## Rb3Li3Y2Al4H24 (space group C2/c)
ML-HSE06 results
estimated Eg (direct): 4.54 eV

## CaLaBeTaO6 (space group Pc)
ML-HSE06 results
estimated Eg (direct): 5.60 eV